Compound  Space group  Case  Functional  Remark  Result
MnGe2I6  P-31m  -  ML-r²SCAN+rVV10  -  incompressibility 18 GPa
interface between Pd3Cu and amorphous silica  -  -  ML-r²SCAN  a learned potential made the glass; this method failed a lab check  metal gate effective work function 4.7 eV
MnMgO3  P-1  -  ML-r²SCAN+U  without LO-TO splitting  top zone-centre optical mode 715 cm^-1
Ba2Sr2ScPd11  I4/mmm  -  ML-r²SCAN  -  estimated bandgap energy 0.0 eV
W8ReAl2Bi6  I4mm  (111) facet  ML-RPBE  -  E_ad of H using RPBE -0.4 eV
niobium silicon hafnium oxynitride glass (Si/(Nb+Si+Hf) = 0.18, Hf/(Nb+Si+Hf) = 0.1, N/(N+O) = 0.49)  -  -  ML-r²SCAN  a learned potential made the glass  static relative permittivity ε_r 25
C22H22Ag2N8O6S2  P-1  -  ML-r²SCAN  -  elastic shear modulus 6 GPa
interface between Cr3Ir and amorphous zirconia  -  -  ML-r²SCAN  a learned potential made the glass  unrelaxed work of separation 3.1 J/m^2
Ba2Zn6In  F222  -  ML-r²SCAN  -  incompressibility 42 GPa
Ca3Al4O9  P-1  -  ML-r²SCAN  -  ε(0) 8
K6MgS4  P63mc  (10-10) facet, from the bulk band edges  ML-HSE06  -  ionization energy 3.4 eV
Tm2Zr2O7  Fd-3m  neutral V_{O} defect, in the oxygen-rich limit  ML-r²SCAN  -  formation energy E_f 5.6 eV
SrPu(VO4)2  Pbcn  -  ML-r²SCAN  -  conduction-band effective mass 17 mₑ
monoclinic vanadium pentoxide (001)/cubic tellurium (100) heterojunction, lattice match 4  -  -  ML-r²SCAN+rVV10 with HSE06 band edges  -  valence band offset E_v(V2O5) − E_v(Te) -2.6 eV
Si0.71B0.18P0.11O1.965 glass  -  -  ML-r²SCAN+rVV10  a learned potential made the glass  density ρ 2.2 g cm⁻³
interface between ScMo and amorphous silica  -  -  ML-r²SCAN  a learned potential made the glass  unrelaxed work of separation 3.1 J/m^2